# A fitted model's guesses for materials that may not exist (not simulated directly)

CuScO2 in R-3m, #166, N dopant on an O site (N(O)) by ML-r²SCAN, against HSE06's band edges -> defect's deepest level, from the nearer band edge 0.74 eV
wurtz-stannite Ag2CdSiS4, Mg interstitial defect (Mg(i)) by ML-r²SCAN, against HSE06's band edges -> defect's deepest level, from the nearer band edge 0.54 eV
PbZrS3 in Pnma, #62, H interstitial defect (H(i)) by ML-r²SCAN, against HSE06's band edges -> defect's deepest level, from the nearer band edge 0.289 eV
BaSr3Ti4O12 in I4mm, #107, H interstitial defect (H(i)) by ML-r²SCAN, against HSE06's band edges -> defect's deepest level, from the nearer band edge 0.275 eV
Ba2MgH6 in Fm-3m, Cs on Ba's site by ML-r²SCAN+rVV10, against HSE06's band edges -> defect's deepest level, from the nearer band edge 1.55 eV
SiO2 in Pm-3m, #221, B dopant on a Si site (B(Si)) by ML-r²SCAN, against HSE06's band edges -> defect's deepest level, from the nearer band edge 2.80 eV
La2O3 in P-3m1, #164, H interstitial defect (H(i)) by ML-r²SCAN, against HSE06's band edges -> defect's deepest level, from the nearer band edge 1.79 eV
ScVO4 in I41/amd, #141, Ge dopant on a Sc site (Ge(Sc)) by ML-r²SCAN, against HSE06's band edges -> defect's deepest level, from the nearer band edge 1.20 eV
Na3GaSe3 in P21/c, As on Se's site by ML-r²SCAN+rVV10, against HSE06's band edges -> defect's deepest level, from the nearer band edge 1.38 eV
Tl2Si2O5 in Fm-3m, #225, Co dopant on a Tl site (Co(Tl)) by ML-r²SCAN, against HSE06's band edges -> defect's deepest level, from the nearer band edge 1.35 eV
tetragonal DyNbO4, Ag interstitial defect (Ag(i)) by ML-r²SCAN, against HSE06's band edges (remark: 4f levels left out) -> defect's deepest level, from the nearer band edge 1.61 eV
GaAl3O6 in R-3, #148, As interstitial defect (As(i)) by ML-r²SCAN, against HSE06's band edges -> defect's deepest level, from the nearer band edge 3.06 eV
ZnAlON in Pca21, Ga on Al's site by ML-r²SCAN, against HSE06's band edges -> defect's deepest level, from the nearer band edge 0.50 eV
C18H48Ge5 in R3, #146, C vacancy (V(C)) by ML-r²SCAN+rVV10, against HSE06's band edges -> defect's deepest level, from the nearer band edge 2.00 eV
LaCoN3 in C2/m, #12, Sr dopant on a La site (Sr(La)) by ML-r²SCAN, against HSE06's band edges -> defect's deepest level, from the nearer band edge 0.329 eV
Mg3Al2N4 in C2/c, #15, In interstitial defect (In(i)) by ML-r²SCAN, against HSE06's band edges -> defect's deepest level, from the nearer band edge 1.17 eV
La2CdTe4 in Fd-3m, Te vacancy by ML-r²SCAN, against HSE06's band edges -> defect's deepest level, from the nearer band edge 0.215 eV
Al4Sb3As in P-43m, #215, H interstitial defect (H(i)) by ML-r²SCAN+rVV10, against HSE06's band edges -> defect's deepest level, from the nearer band edge 0.52 eV
PbBr2 in P-3m1, #164, Ni interstitial defect (Ni(i)) by ML-r²SCAN+rVV10, against HSE06's band edges -> defect's deepest level, from the nearer band edge 1.38 eV
Cd3ZnTe4 in Pmn21, #31, H interstitial defect (H(i)) by ML-r²SCAN+rVV10, against HSE06's band edges -> defect's deepest level, from the nearer band edge 0.71 eV
Ge2Te5 in Cc, #9, H interstitial defect (H(i)) by ML-r²SCAN+rVV10, against HSE06's band edges -> defect's deepest level, from the nearer band edge 0.419 eV
K5In4I9 in I4/mmm, interstitial S by ML-r²SCAN+rVV10, against HSE06's band edges -> defect's deepest level, from the nearer band edge 0.55 eV
NiThO3 in P4mm, #99, N dopant on an O site (N(O)) by ML-r²SCAN, against HSE06's band edges -> defect's deepest level, from the nearer band edge 1.43 eV
AgCuAl2S4 in I-4, #82, Ni interstitial defect (Ni(i)) by ML-r²SCAN, against HSE06's band edges -> defect's deepest level, from the nearer band edge 1.17 eV
InAl3P4 in P-43m, #215, Nb dopant on an Al site (Nb(Al)) by ML-r²SCAN, against HSE06's band edges -> defect's deepest level, from the nearer band edge 0.87 eV
YNbO4 in C2/c, interstitial Li by ML-r²SCAN, against HSE06's band edges -> defect's deepest level, from the nearer band edge 0.89 eV
chalcopyrite MgGeAs2, Fe dopant on a Ge site (Fe(Ge)) by ML-r²SCAN, against HSE06's band edges -> defect's deepest level, from the nearer band edge 0.450 eV
CdIn2SiAs4 in I-42m, #121, Cu dopant on a Si site (Cu(Si)) by ML-r²SCAN+rVV10, against HSE06's band edges -> defect's deepest level, from the nearer band edge 0.412 eV
ScSb3Te6 in R-3m, #166, Pb dopant on a Sb site (Pb(Sb)) by ML-r²SCAN+rVV10, against HSE06's band edges -> defect's deepest level, from the nearer band edge 0.144 eV
YHf3Ga9C3N10 in Cmc21, interstitial Co by ML-r²SCAN, against HSE06's band edges -> defect's deepest level, from the nearer band edge 0.92 eV
GaAlSb2 in I-42d, interstitial P by ML-r²SCAN, against HSE06's band edges -> defect's deepest level, from the nearer band edge 0.471 eV
Nd2As4O9 in P-1, #2, Ge dopant on an As site (Ge(As)) by ML-r²SCAN+rVV10, against HSE06's band edges (remark: 4f levels left out) -> defect's deepest level, from the nearer band edge 1.85 eV